- Ag4I6Mg (space group #128): ML-DFT (r2SCAN) CBM effective mass 0.257 m0
- Ti (space group P6/mmm), dilute Ca solute: ML-DFT (r2SCAN) enthalpy of solution from the pure element 2.19 eV
- Al(111)/monolayer HfS2 contact: ML-r2SCAN+rVV10 rigid work of separation 0.51 J m-2
- Sr2Cu2Rh3B4 (space group Fmmm): ML-DFT (r2SCAN) G 74 GPa
- junction between Al0.625Ga0.375As0.125P0.875 and AlxGa1−xAs (x = 0.9375) (substrate: In0.0625Ga0.9375P(001)): ML-HSE06+SOC (remark: this method failed a lab check) valence-band offset (Al0.625Ga0.375As0.125P0.875 minus Al0.9375Ga0.0625As) -0.41 eV
- LaCu2 on AlSb(001): ML-DFT (r2SCAN) interfacial energy -0.80 J m-2
- CsSe12SmTe3Zn13 (space group #8): ML-r2SCAN and r2SCAN+rVV10 electronic contribution to the dielectric constant 6.51
- Ag2BGaS4 (space group #82), neutral silver vacancy, silver-rich environment: ML-r2SCAN+rVV10 E_form 0.76 eV
- Se43Sb41S9Ge7 glass: an ML model of a learned potential mass density 5.00 g/cm³
- AgTe3 (space group Im-3m): ML-hybrid DFT (HSE06) predicted E_g 0.00 eV
- F5FeLi2 (space group #15), temperature: 300 K: ML-r2SCAN+U lattice thermal conductivity without isotope scattering 2.11 W/(m K)
- Pb3SnTe4 (space group P4/mmm): ML-DFT (r2SCAN) K_0 42.6 GPa
- Al2O3-Ga2O3 glass (43 mol% Ga2O3, balance Al2O3): ML-DFT (r2SCAN) (remark: a learned potential made the glass) predicted electronic gap counting tail states 3.58 eV
- Pt2Si on top of CdTe(001): ML-DFT (r2SCAN) interfacial energy 0.96 J m-2
- CrReTaTi (131) (space group #65): ML-DFT-PBEsol work function φ 4.71 eV
- YSi(111) (Cmcm) on top of DyNiSb(110) (F-43m): ML-r2SCAN+rVV10 with HSE06 band edges (remark: this method failed a lab check; 4f levels left out) E_c − E_F at the interface 0.19 eV